According to ML-HSE06 with spin–orbit coupling, In0.25Ga0.75As0.625P0.375/AlAs on GaAs(001) (remark: this method failed a lab check) has an E_v(first layer) - E_v(second layer) of 0.46 eV.